ML estimates for known or invented materials (not first-principles results)

CaZnP14 (space group Pnma), P vacancy by ML-DD-RSH-CAM (remark: further charges may be stable) -> transition level above valence band (+1/0) 0.87 eV